Ba0.5Pb0.5Hf0.75Ge0.25O3/BaxPb1−xSnO3 (x = 0.5), coherently strained to (001)-oriented SrZrO3 | an ML model of a dielectric-dependent hybrid + spin-orbit coupling (remark: this method failed a lab check) | band offset VBM(Ba0.5Pb0.5Hf0.75Ge0.25O3) − VBM(Ba0.5Pb0.5SnO3): 0.5 eV
PbZrO3/CaHfO3 on SrTiO3(001) | an ML model of a dielectric-dependent hybrid + spin-orbit coupling (remark: this method failed a lab check) | band offset VBM(PbZrO3) − VBM(CaHfO3): 1.2 eV
β-(AlxGa1−x)2O3 (x = 0.375)/β-Al1.25In0.25Ga0.5O3, coherently strained to (010)-oriented β-Al0.5Ga1.5O3 | an ML model of a dielectric-dependent hybrid + spin-orbit coupling (remark: this method failed a lab check) | band offset VBM(β-Al0.75Ga1.25O3) − VBM(β-Al1.25In0.25Ga0.5O3): 0.2 eV
β-AlxIn1−xGaO3 (x = 0.5)/β-(AlxGa1−x)2O3 (x = 0.25), coherently strained to (001)-oriented β-Al0.75Ga1.25O3 | an ML model of a dielectric-dependent hybrid + spin-orbit coupling (remark: this method failed a lab check) | band offset VBM(β-Al0.5In0.5GaO3) − VBM(β-Al0.5Ga1.5O3): 0.3 eV
BiAl0.25Y0.75O3/NaNbO3 on LaScO3(001) | an ML model of a dielectric-dependent hybrid + spin-orbit coupling (remark: this method failed a lab check) | band offset VBM(BiAl0.25Y0.75O3) − VBM(NaNbO3): 0.6 eV
β-Al0.25In0.25Ga1.5O3/β-Al0.5Ga1.5O3 on β-Al1.5Ga0.5O3(001) | an ML model of a dielectric-dependent hybrid + spin-orbit coupling (remark: this method failed a lab check) | band offset VBM(β-Al0.25In0.25Ga1.5O3) − VBM(β-Al0.5Ga1.5O3): 0.1 eV
β-(AlxGa1−x)2O3 (x = 0.625)/β-Ga2O3, coherently strained to (−201)-oriented β-Al1.25In0.25Ga0.5O3 | an ML model of a dielectric-dependent hybrid + spin-orbit coupling (remark: this method failed a lab check) | band offset VBM(β-Al1.25Ga0.75O3) − VBM(β-Ga2O3): -0.3 eV
KTaO3/BaxPb1−xHfO3 (x = 0.5), coherently strained to (001)-oriented SrTiO3 | an ML model of a dielectric-dependent hybrid + spin-orbit coupling (remark: this method failed a lab check) | band offset VBM(KTaO3) − VBM(Ba0.5Pb0.5HfO3): -0.9 eV
BaxPb1−xTiO3 (x = 0.5)/KNbO3, coherently strained to (001)-oriented GdScO3 | an ML model of a dielectric-dependent hybrid + spin-orbit coupling (remark: this method failed a lab check) | band offset VBM(Ba0.5Pb0.5TiO3) − VBM(KNbO3): 0.8 eV
β-AlxIn1−xGaO3 (x = 0.5)/β-Al0.25In0.25Ga1.5O3, coherently strained to (010)-oriented β-Al0.25In0.25Ga1.5O3 | an ML model of a dielectric-dependent hybrid + spin-orbit coupling (remark: this method failed a lab check) | band offset VBM(β-Al0.5In0.5GaO3) − VBM(β-Al0.25In0.25Ga1.5O3): 0.2 eV
SrGeO3/La0.5Y0.5ScO3 on SrTiO3(001) | an ML model of a dielectric-dependent hybrid + spin-orbit coupling (remark: this method failed a lab check) | band offset VBM(SrGeO3) − VBM(La0.5Y0.5ScO3): -0.1 eV
β-In1.5Ga0.5O3/β-AlGaO3 on β-Al0.25Ga1.75O3(001) | an ML model of a dielectric-dependent hybrid + spin-orbit coupling (remark: this method failed a lab check) | band offset VBM(β-In1.5Ga0.5O3) − VBM(β-AlGaO3): 0.6 eV
AgTaxNb1−xO3 (x = 0.75)/YScO3, coherently strained to (001)-oriented BaSn0.5Ge0.5O3 | an ML model of a dielectric-dependent hybrid + spin-orbit coupling (remark: this method failed a lab check) | band offset VBM(AgTa0.75Nb0.25O3) − VBM(YScO3): 0.6 eV
β-(AlxGa1−x)2O3 (x = 0.75)/β-AlxIn1−xGaO3 (x = 0.75), coherently strained to (010)-oriented β-Ga2O3 | an ML model of a dielectric-dependent hybrid + spin-orbit coupling (remark: this method failed a lab check) | band offset VBM(β-Al1.5Ga0.5O3) − VBM(β-Al0.75In0.25GaO3): -0.1 eV
PbHf0.25Ge0.75O3/KTa0.5Nb0.5O3 on LSAT(001) | an ML model of a dielectric-dependent hybrid + spin-orbit coupling (remark: this method failed a lab check) | band offset VBM(PbHf0.25Ge0.75O3) − VBM(KTa0.5Nb0.5O3): 0.9 eV
BaSnO3/BiYO3, coherently strained to (001)-oriented LaScO3 | an ML model of a dielectric-dependent hybrid + spin-orbit coupling (remark: this method failed a lab check) | band offset VBM(BaSnO3) − VBM(BiYO3): -1.7 eV